| Formula | Space group | Case | Functional | Remark | Result |
|---|---|---|---|---|---|
| Rb2Au2PaTe4 | C2/m, no. 12 | - | ML-HSE06 | - | predicted band gap 1.40 eV |
| CsAgTe | R3m, no. 160 | - | ML-HSE06 | - | electronic part of the relative permittivity (εel) 5.59 |
| P21/m TaSe3 (10-1)/Fm-3m TiC (100) interface | - | - | ML-r2SCAN+rVV10 | this method failed a lab check | work of interfacial separation 0.45 J/m^2 |
| AlxGa1−xSb (x = 0.3125)–AlAs heterointerface, (001) orientation, at the in-plane lattice constant of GaSb | - | - | ML-HSE06+SOC | this method failed a lab check | ΔEv (Al0.3125Ga0.6875Sb relative to AlAs) 0.71 eV |
| Bi3(O2)(PO4)3 | P21/c, no. 14 | (001) facet | ML-r2SCAN | - | E_surf 0.50 J/m^2 |
| Ba2CdSbP | P21/m, no. 11 | (001) facet, from the bulk band edges | ML-r2SCAN+rVV10 | - | ionization potential (IP) 2.44 eV |
| La4Co3Cu | Pmm2, no. 25 | - | ML-r2SCAN | - | formation energy per atom 0.02 eV per atom |
| diamond (110) with a LaZn5 overlayer | - | - | ML-r2SCAN with HSE06 band edges | this method failed a lab check | n-type Schottky barrier height 4.15 eV |
| ZrSe | P63/mmc, no. 194 | - | ML-r2SCAN | - | resistivity ρ at 300 K 50 micro-ohm cm |
| Li2FeRh3O7 | P4mm, no. 99 | - | ML-r2SCAN+U | - | shear modulus μ 62 GPa |
| a-Be0.8Ti0.2O1.2/WSe2 monolayer gate stack | - | - | ML-r2SCAN with hybrid band edges | a learned potential made the glass; this method failed a lab check | conduction band offset (CBO, barrier for electrons) 1.31 eV |
| Ba3Al2As4 | C2/c, no. 15 | - | ML-r2SCAN+rVV10 | - | formation energy per atom -1.19 eV per atom |